Machine-learning estimates, not calculations

P4/mmm BaNb4O6(001) on Fm-3m Ag(111) was studied in ML-estimated r2SCAN+rVV10, where its work per unit area to separate the interface into two free surfaces equals 1.1 J m⁻².
TiSi2(111) [Fddd]/AuZn(110) was studied in ML-estimated r2SCAN+rVV10, where its work per unit area to separate the interface into two free surfaces equals 1.9 J m⁻².
Ti2InN(0001)/PtSi(100) was studied in ML-estimated r2SCAN+rVV10, where its work per unit area to separate the interface into two free surfaces equals 4.5 J m⁻².
Within ML-estimated r2SCAN+rVV10, CuCl(110)/Sr2GeSe4(010) is found to have a work per unit area to separate the interface into two free surfaces of 0.5 J m⁻².